# A fitted model's guesses for materials that may not exist (not simulated directly)

[ML-r2SCAN] Mn2Si (P-3m1), (Mn_Si + Si_Mn) defect complex, charge: 0: site-exchange energy for two neighboring atoms = 1.5 eV
[ML-r²SCAN+rVV10] CuGeS2 (P21/c), (Cu_Ge + Ge_Cu) defect complex, charge: 0: site-exchange energy for two neighboring atoms = 1.3 eV
[ML-r²SCAN+rVV10] La4PmSe8Tm3 (Pmmm), (Pm_Tm + Tm_Pm) defect complex, charge: 0: site-exchange energy for two neighboring atoms = -0.1 eV
[ML-r2SCAN] Pt3AuPb4 (P-3m1), Pt and Pb on each other's sites, charge: 0: site-exchange energy for two neighboring atoms = 2.1 eV
[ML-r2SCAN] GeIr3 (Pmmn), (Ir_Ge + Ge_Ir) defect complex, charge: 0: site-exchange energy for two neighboring atoms = 0.9 eV
[ML-r²SCAN+U] FeAlW2O8 (P-1), Fe and Al on each other's sites, charge: 0: site-exchange energy for two neighboring atoms = 0.4 eV
[ML-r2SCAN] Ag3N2Y (P-3m1), (Ag_Y + Y_Ag) defect complex, charge: 0: site-exchange energy for two neighboring atoms = 2.8 eV
[ML-r2SCAN] Al3Cu (Pnma), (Cu_Al + Al_Cu) defect complex, charge: 0: site-exchange energy for two neighboring atoms = 0.8 eV
[ML-r2SCAN] Ir3Pb3S11 (Pn-3), (Ir_Pb + Pb_Ir) defect complex, charge: 0: site-exchange energy for two neighboring atoms = 2.5 eV
[ML-r2SCAN] Se2SiSr4 (P21/m), (Si_Sr + Sr_Si) defect complex, charge: 0: site-exchange energy for two neighboring atoms = 4.8 eV
[ML-r2SCAN] AlAs2Ti3 (P63/mmc), (Al_Ti + Ti_Al) defect complex, charge: 0: site-exchange energy for two neighboring atoms = 1.8 eV
[ML-r2SCAN] BCoNi2 (Pnma), (Co_Ni + Ni_Co) defect complex, charge: 0: site-exchange energy for two neighboring atoms = 0.1 eV
[ML-r2SCAN] Bi12GeO20 (P21/m), (Bi_Ge + Ge_Bi) defect complex, charge: 0: site-exchange energy for two neighboring atoms = 1.7 eV
[ML-r2SCAN] Gd2Mo3O12 (gadolinium molybdate) (Pbcn), (Mo_Gd + Gd_Mo) defect complex, charge: 0: site-exchange energy for two neighboring atoms = 5.0 eV
[ML-r2SCAN] Rb3NaCa7Si7O29 (P2/c), Ca and Si on each other's sites, charge: 0: site-exchange energy for two neighboring atoms = 4.0 eV
[ML-r2SCAN] CuIn2NiRh4 (P4/mmm), (Cu_Ni + Ni_Cu) defect complex, charge: 0: site-exchange energy for two neighboring atoms = -0.1 eV
[ML-r2SCAN] Al6HfPtSc7 (Cmmm), (Sc_Al + Al_Sc) defect complex, charge: 0: site-exchange energy for two neighboring atoms = 1.1 eV
[ML-r2SCAN] Ga6RhY2 (P-3m1), (Rh_Ga + Ga_Rh) defect complex, charge: 0: site-exchange energy for two neighboring atoms = 0.7 eV
[ML-r2SCAN] orthorhombic YbPr5Al2Ru2 (Pmma), Ru–Pr antisite pair, charge: 0: site-exchange energy for two neighboring atoms = 3.2 eV
[ML-r2SCAN] NbO6V2 (P42/mnm), one niobium and one vanadium atom with their lattice sites swapped, charge: 0: site-exchange energy for two neighboring atoms = 0.2 eV
[ML-r2SCAN] AlCu2Mg (Fm-3m), (Mg_Al + Al_Mg) defect complex, charge: 0: site-exchange energy for two neighboring atoms = 0.5 eV
[ML-r2SCAN] ZrV2O7 (zirconium vanadate) (Pa-3), one vanadium and one zirconium atom with their lattice sites swapped, charge: 0: site-exchange energy for two neighboring atoms = 2.5 eV
[ML-r2SCAN] Ru5Si3 (Pbam), (Ru_Si + Si_Ru) defect complex, charge: 0: site-exchange energy for two neighboring atoms = 1.3 eV
[ML-r2SCAN] BaF6IrLi (F-43m), (Ir_Li + Li_Ir) defect complex, charge: 0: site-exchange energy for two neighboring atoms = 2.1 eV
[ML-r²SCAN+U] HfNa2NiO4 (C2/c), (Na_Hf + Hf_Na) defect complex, charge: 0: site-exchange energy for two neighboring atoms = 1.3 eV
[ML-r2SCAN] AsInNi2 (Pmmn), (Ni_As + As_Ni) defect complex, charge: 0: site-exchange energy for two neighboring atoms = 2.4 eV
[ML-r2SCAN] Ga2O6Sr3 (Cmce), (Ga_Sr + Sr_Ga) defect complex, charge: 0: site-exchange energy for two neighboring atoms = 3.6 eV
[ML-r2SCAN] Al2GeSc3Si6 (C2221), (Ge_Si + Si_Ge) defect complex, charge: 0: site-exchange energy for two neighboring atoms = -0.2 eV
[ML-r2SCAN] Pd3Ge (P-3m1), Pd and Ge on each other's sites, charge: 0: site-exchange energy for two neighboring atoms = 1.9 eV
[ML-r2SCAN] B5NiV3 (Cmcm), one boron and one vanadium atom with their lattice sites swapped, charge: 0: site-exchange energy for two neighboring atoms = 6.0 eV
[ML-r2SCAN] CaIn4Ni (Cmcm), (In_Ni + Ni_In) defect complex, charge: 0: site-exchange energy for two neighboring atoms = 1.5 eV
[ML-r2SCAN] Ba2N3Nb (Cmce), (Ba_Nb + Nb_Ba) defect complex, charge: 0: site-exchange energy for two neighboring atoms = 4.6 eV